Surrogate-model predictions for known or invented materials (not calculations)

* OSr in Fm-3m, (100) surface plane: ML-r2SCAN+rVV10 ionisation energy 3.81 eV
* C8H20Cu4N2O18P4 in P-1: ML-HSE06 hybrid DFT predicted band-gap energy 4.08 eV
* Ni3N(0001) (P6322)/Li2ZrF6(10-11) (P-31m): ML-r2SCAN+rVV10 (remark: this method failed a lab check) separation work 0.44 J/m^2
* BeCu3Mg6Mo12Ni2 in Fm-3: ML-r2SCAN meta-GGA E_f 0.07 eV atom⁻¹
* stack of two TaSe2I2 monolayers: ML-r2SCAN+rVV10 (remark: this method failed a lab check) interfacial work of separation 0.233 J/m^2
* N2S2Se in P212121: ML-HSE06 hybrid DFT predicted band-gap energy 2.53 eV
* BiLi2S6Sb3 in Fdd2: ML-r2SCAN+rVV10 E_f -0.62 eV atom⁻¹
* a-SiO2/a-HfO2 (oxide layer: 75% V + 25% Tm): ML-r2SCAN meta-GGA (remark: a learned potential made the glass; this method failed a lab check; the HfO2 is largely crystalline) ΔV_th -0.159 V
* AuFe3Ge4Mg4 in P-42m: ML-r2SCAN meta-GGA E_f -0.14 eV atom⁻¹
* Ge2O7PbZn2 in I4/mmm, (001) surface plane: ML-r2SCAN meta-GGA ionisation energy 5.37 eV
* AgAu4Sb in Cmmm, neutral V_Au center, Au-rich chemical potentials: ML-r2SCAN meta-GGA formation energy E_f 0.06 eV
* amorphous B69Ga14H17 at 1.436 g/cm³: ML-r2SCAN+rVV10 (remark: a learned potential made the glass) tensile modulus 78 GPa